# Predictions of a model fitted to DFT for materials that may not exist

| Crystal | Space group | Functional | Effective mass of a hole (m*h) [m₀] |
|---|---|---|---|
| Y2VO5 | C2/c | ML-r2SCAN+U | 10.9 |